At the ML-r2SCAN+rVV10 with HSE06 band edges level, the Zn (0001)/LiYF4 (112) interface shows a barrier height ΦBn of 3.82 eV.
At the ML-r2SCAN+rVV10 level, a-Y31.2Al7.2La1.6O60 (remark: a learned potential made the glass) shows a mass density of 4.90 g/cm^3.
According to ML-r²SCAN, CrLi2O4 (R-3) has an electron effective mass m* of 17.0 mₑ.
At the ML-r2SCAN+U and HSE06 level, WBiF6 (P-1) shows a static relative permittivity of 11.4.
According to ML-r²SCAN, a-Si27.6Al6.9O65.5 (remark: a learned potential made the glass) has an estimated energy gap including band tails of 4.99 eV.
At the ML-r2SCAN with HSE06 band edges level, the point defect K_{Sn} in SnC2O6 (R-3) (remark: further charges may be stable) shows an E(-1/0) - E_VBM of 1.85 eV.
According to ML-r²SCAN, the (101) surface of Zr2Cu2Fe (I4/mmm) has a γ_surf of 2.04 J/m2.
At the ML-r²SCAN level, Be2PtCo (Fm-3m) shows a rigidity modulus of 122 GPa.
At the ML-HSE06 level, the point defect P_{Ga} in GaAlP2 (P-4m2) (remark: further charges may be stable) shows an E(0/+1) - E_VBM of 1.40 eV.
According to ML-r2SCAN+U, a neutral Ge vacancy in Mn2V2Ge3TeO14 (P-1) (Ge-rich) has a formation enthalpy of 4.90 eV.
According to ML-r2SCAN+rVV10, Os (0001)/ZrSe2 monolayer has an energy per unit area to separate the interface into unrelaxed slabs of 1.47 J/m2.
According to ML-r2SCAN+D4, a neutral Mn vacancy in SiMn (Pnma) (Mn-rich) has a formation enthalpy of 2.02 eV.
At the ML-r²SCAN level, MgB4O7 (Cmcm) (remark: without LO-TO splitting) shows a highest-frequency Γ mode without LO–TO splitting of 1236 1/cm.
According to ML-HSE06, NbTiMgAgO6 (R3) has a static relative permittivity of 25.7.
At the ML-r²SCAN level, Fe2In9Mg2SrBa (P-62m) shows a rigidity modulus of 23.1 GPa.
At the ML-r2SCAN+D3 level, a-GeSiS (atomic ratio Ge:Si:S = 13:8:79) (remark: a learned potential made the glass) shows an estimated band gap Eg excluding band-tail states of 2.51 eV.
According to an ML model of a learned potential, amorphous Si56Sr25Ta19 oxide has a mass density of 3.96 g/cm^3.
At the ML-r2SCAN+rVV10 with HSE06 band edges level, Pmn21 Cu3AsS4(010) on Pbam Bi2Al4O9(001) shows a valence band step from the substrate to the film of 1.09 eV.
At the ML-r²SCAN level, LiBN(100) (Cmce) shows a VBM depth below vacuum of 2.50 eV.
At the ML-r2SCAN+rVV10 with HSE06 band edges level, the point defect H_{i} in InSe (P6_3/mmc) (in the growth limit that most favours this defect) (remark: further charges may be stable) shows a midgap formation energy of 1.68 eV.
According to ML-r2SCAN with HSE06 band edges, the point defect V_{O} in InYAg2O4 (P-3m1) (remark: further charges may be stable) has an E(0/+1) - E_VBM of 1.36 eV.
According to ML-r²SCAN, AuAg6S4 (Cm) has an estimated band gap Eg of 0.00 eV.
At the ML-r²SCAN level, SnZn4Rh5 (P4/mmm) shows a rigidity modulus of 85 GPa.
At the ML-r2SCAN with HSE06's shift level, a-Hf–Na–La–O–N (18.6 at.% Hf, 13.9 at.% Na, 13.9 at.% La, 30.5 at.% O and 23 at.% N) (remark: a learned potential made the glass; this method failed a lab check) shows an estimated Tauc gap energy ET of 3.15 eV.
At the ML-r²SCAN level, TlPd2Na (Pmma) shows a ΔHf of -0.25 eV/atom.
At the ML-r2SCAN with HSE06 band edges level, the point defect La_{Ca} in CaP2O6 (Cc) (in the growth limit that most favours this defect) (remark: further charges may be stable) shows a midgap formation energy of 0.50 eV.
According to ML-r²SCAN, Ta3N4 (Pmm2) has a plasma frequency ωp of 3.07 eV.
According to ML-HSE06, LiMg6InS8 (Fm-3m) has an estimated band gap Eg of 2.85 eV.
According to ML-r2SCAN with HSE06 band edges, interstitial N in Ba2NbN3 (Cmce) (in the growth that favours it most) (remark: further charges may be stable) has a midgap formation energy of 1.69 eV.
According to ML-r²SCAN, antifluorite Mg2C (at 300 kelvin) has an isotopically pure lattice thermal conductivity of 29.0 W/m·K.
According to ML-r²SCAN, Pa2SrSe6 (P-31m) has a rigidity modulus of 12.3 GPa.
At the ML-r2SCAN+U level, BaCaZnNiF8 (Pm) (remark: without LO-TO splitting) shows a highest-frequency Γ mode without LO–TO splitting of 507 1/cm.